Estimated by a model fitted to DFT

Compound & Symmetry & Case & Functional & Remark & Result \\
\hline
monoclinic HfO2 & - & Cu interstitial beside Ti at a Hf site & ML-predicted HSE06 & - & complex binding energy with E_F at mid-gap 0.41 eV \\
4H-SiC & - & complex of an Al_Si substitution and zinc replacing a carbon atom & ML-predicted HSE06 & shallow levels aren't counted & transition level above valence band (-2/-3) 2.83 eV \\
GaP & F-43m & migration of interstitial W, zinc-blende, charge 0 & ML-HSE06 & - & activation energy for migration 1.32 eV \\
α-Al2O3 & - & complex of silicon replacing an oxygen atom and a lithium interstitial & ML-estimated HSE06 & - & Fermi-level-dependent binding energy at mid-gap 0.79 eV \\
diamond cubic Si & Fd-3m & extra N atom between lattice sites next to one F atom in an interstitial position & ML-HSE06 & - & neutral-state association energy 2.43 eV \\
m-ZrO2 & - & Ga substituting for Zr paired with an extra, interstitial Co atom & ML-estimated HSE06 & - & fixed-charge binding energy for Ga_Zr(-1) + Co_i(0) → Ga_Zr–Co_i(-1) 0.63 eV \\
diamond (C) & - & interstitial Ni atom and substitutional S on the C site on neighbouring sites & ML-predicted HSE06 & - & energy released by the reaction S_C(0) + Ni_i(0) → S_C–Ni_i(0) 2.37 eV \\
Hf0.5Zr0.5O2 in hafnia's polar orthorhombic form, with Hf and Zr in alternate (001) planes & - & Cd_Hf-N_i complex & ML-estimated HSE06 & shallow levels aren't counted & -1/-3 level relative to the VBM 3.03 eV \\
wurtzite GaN & - & P on N's site next to interstitial C & ML-predicted HSE06 & - & stabilization energy of the pair in P_N(+1) + C_i(+2) + h⁺ → P_N–C_i(+4) 1.08 eV \\
β-Ga2O3 & - & C on O's site next to Ga on O's site & estimated HSE06 & shallow levels aren't counted & E(+5/+3) − E_VBM 1.31 eV \\